Neural-network predictions for known or invented materials (not first-principles results)

## orthorhombic Mg2ScCuAu2 in Pma2
ML-r²SCAN results
formation enthalpy: -0.53 eV/atom

## Mg6BiPbN2 in Fm-3m
ML-r²SCAN results
formation enthalpy: -0.47 eV/atom

## rhombohedral TlClBr2 in R-3m
ML-r2SCAN+rVV10 results
formation enthalpy: -0.69 eV/atom

## monoclinic V3Fe3Co2Pt4 in Pm
ML-r²SCAN results
formation enthalpy: -0.32 eV/atom

## tetragonal RbGdS4 in P4/nbm
ML-r2SCAN+rVV10 results
formation enthalpy: -1.46 eV/atom

## La4Ni2Rh in Fdd2
ML-r²SCAN results
formation enthalpy: -0.38 eV/atom

## monoclinic Mg2AlO2(InO3) in Pc
ML-r²SCAN results
formation enthalpy: -2.71 eV/atom

## orthorhombic ScRuB4 in Cmmm
ML-r²SCAN results
formation enthalpy: -0.64 eV/atom

## hexagonal MnAlB6Au8F6 in P-6m2
ML-r2SCAN+rVV10 results
formation enthalpy: -1.00 eV/atom

## trigonal ZnCrTeO6 in P-31c
ML-r²SCAN results
formation enthalpy: -1.50 eV/atom

## hexagonal RbCuAl2O4 in P-6m2
ML-HSE results
formation enthalpy: -2.31 eV/atom

## monoclinic Na9ZrNp6Cu3Se19S in P21/c
ML-r2SCAN+rVV10 results
formation enthalpy: -1.45 eV/atom